{"compound": "Y4Mg5Rh", "space_group": "P4/mmm, no. 123", "method": "ML-r2SCAN meta-GGA", "V/N [Å³ per atom]": 25.6}